Estimates for ideal, clean interfaces

P6/mmm TiB2(10-12) on F-43m InSb(110) was studied in ML-estimated r²SCAN+rVV10 (remark: this method failed a lab check: work of separation), where its work of separation equals 1.88 J/m².
Within ML-estimated r²SCAN+rVV10, Ti3Al(0001) (P6_3/mmc)/Ca2Ge(100) (Pnma) (remark: this method failed a lab check: work of separation) is found to have a work of separation of 1.57 J/m².
CaMgC2O6(10-14) (R-3)/Na3Sb(0001) (P6_3/mmc) was studied in ML-estimated r²SCAN+rVV10, where its work of separation equals 0.52 J/m².
Within ML-estimated r²SCAN+rVV10, CdS(10-10) (P6_3mc)/K2PtCl6(100) (Fm-3m) is found to have a work of separation of 0.31 J/m².
Ag2ZnSnS4(103) (I-42m)/CdP2(100) (Pna2_1) was studied in ML-estimated r²SCAN+rVV10, where its work of separation equals 0.8 J/m².
Ag3PS4(100) (Pmn2_1)/SrY2O4(001) (Pnma) was studied in ML-estimated r²SCAN+rVV10, where its work of separation equals 0.79 J/m².
Within ML-estimated r²SCAN+rVV10, TaN(100) (Fm-3m)/Tl(0001) (P6_3/mmc) is found to have a work of separation of 1.02 J/m².
Within ML-estimated r²SCAN+rVV10, Ni3Se2(01-12) (R32)/ZnTe(110) (F-43m) (remark: this method failed a lab check: work of separation) is found to have a work of separation of 0.98 J/m².
Ta(110) (Im-3m)/BaMoO4(001) (I4_1/a) was studied in ML-estimated r²SCAN+rVV10 (remark: this method failed a lab check: work of separation), where its work of separation equals 2 J/m².
Cmcm Pd3Te2(110) on Fd-3m Ge(100) was studied in ML-estimated r²SCAN+rVV10 (remark: this method failed a lab check: work of separation), where its work of separation equals 1.8 J/m².
BaB2O4(11-20) (R3c)/RbHoS2(0001) (R-3m) was studied in ML-estimated r²SCAN+rVV10, where its work of separation equals 0.68 J/m².
Within ML-estimated r²SCAN+rVV10, Cu2GeTe3(010) (Imm2)/LuPd(111) (Pm-3m) is found to have a work of separation of 2.12 J/m².
Within ML-estimated r²SCAN+rVV10, SrS(100) (Fm-3m)/LiCoO2(10-14) (R-3m) is found to have a work of separation of 0.7 J/m².
Within ML-estimated r²SCAN+rVV10, Pmmn Cu3Sn(100) on Pc Ag2ZnSiO4(010) (remark: this method failed a lab check: work of separation) is found to have a work of separation of 1.35 J/m².
Ni3Sn4(100) (C2/m)/Nd2O2Se(0001) (P-3m1) was studied in ML-estimated r²SCAN+rVV10 (remark: this method failed a lab check: work of separation), where its work of separation equals 1.36 J/m².
Sr(111) on SiO2(100) (rutile structure) was studied in ML-estimated r²SCAN+rVV10 (remark: this method failed a lab check: a work of adhesion's change between two substrates), where its work of separation equals 0.86 J/m².
VIr3(110) (Pm-3m)/Mg(0001) (P6_3/mmc) was studied in ML-estimated r²SCAN+rVV10, where its work of separation equals 3.7 J/m².
RuAl(100) (Pm-3m)/CdO(100) (Fm-3m) was studied in ML-estimated r²SCAN+rVV10 (remark: this method failed a lab check: work of separation), where its work of separation equals 2.12 J/m².
Nb(100) (Im-3m)/WN(10-10) (P-6m2) was studied in ML-estimated r²SCAN+rVV10, where its work of separation equals 3.83 J/m².
Within ML-estimated r²SCAN+rVV10, ScSb(100) (Fm-3m)/VTc(100) (Pm-3m) is found to have a work of separation of 4.12 J/m².
Within ML-estimated r²SCAN+rVV10, VNi3(001) (I4/mmm)/Ti(0001) (P6_3/mmc) is found to have a work of separation of 5.5 J/m².
Within ML-estimated r²SCAN+rVV10, RhTe(10-10) (P6_3/mmc)/Pt2Ge3(201) (Pnma) is found to have a work of separation of 1.47 J/m².
NbRh3(111) (Pm-3m)/Bi(0001) (R-3m) was studied in ML-estimated r²SCAN+rVV10, where its work of separation equals 1.69 J/m².
Within ML-estimated r²SCAN+rVV10, TaB(001) (Cmcm)/CaTe(100) (Fm-3m) (remark: this method failed a lab check: work of separation) is found to have a work of separation of 1.66 J/m².